{"compound": "ZnRhAl2", "space_group": "No. 87", "method": "ML-r2SCAN", "shear modulus G [GPa]": 59}